Estimates from a network trained on simulations for materials that may not exist (not simulated directly)

Q: What does ML-r²SCAN with HSE06 band edges give for ZrAl3 on AlGaN2(000-1) (remark: this method failed a lab check)?
A: The n-SBH is 1.5 eV.

Task: estimate the ML-r²SCAN with HSE06 band edges result for the AlGaN₂(000-1)/HfGa₃ interface (remark: this method failed a lab check).
Answer: n-SBH 1.7 eV

Q: What does ML-r²SCAN with HSE06 band edges give for Ti3AlC2 on β-Ga2O3(-201) (remark: this method failed a lab check)?
A: The n-SBH is -0.4 eV.

Q: What does ML-r²SCAN with HSE06 band edges give for Ni3Si on InGaAs2(001) (remark: this method failed a lab check)?
A: The n-SBH is 0.0 eV.

Q: What does ML-r²SCAN with HSE06 band edges give for the β-Ga₂O₃(001)/ScPd₂Ga interface (remark: this method failed a lab check)?
A: The n-SBH is 0.0 eV.

Q: What does ML-r²SCAN with HSE06 band edges give for CoAl on β-Ga2O3(001) (remark: this method failed a lab check)?
A: The n-SBH is -0.1 eV.

Q: What does ML-r²SCAN with HSE06 band edges give for the Ga₂AsSb(001)/ScGa₂ interface (remark: this method failed a lab check)?
A: The n-SBH is 0.0 eV.

Q: What does ML-r²SCAN with HSE06 band edges give for ZrGe2 on AlN(000-1) (remark: this method failed a lab check)?
A: The n-SBH is 2.7 eV.

Task: estimate the ML-r²SCAN with HSE06 band edges result for the CdS(000-1)/NiZn interface (remark: this method failed a lab check).
Answer: n-SBH 0.3 eV

Q: What does ML-r²SCAN with HSE06 band edges give for the AlGaN₂(0001)/TiAl₃ interface (remark: this method failed a lab check)?
A: The n-SBH is 1.2 eV.

Q: What does ML-r²SCAN with HSE06 band edges give for the BP(001)/Ag₃Sb interface (remark: this method failed a lab check)?
A: The n-SBH is 1.2 eV.

Task: estimate the ML-r²SCAN with HSE06 band edges result for the Ge(111)/YC₂ interface (remark: this method failed a lab check).
Answer: n-SBH 0.4 eV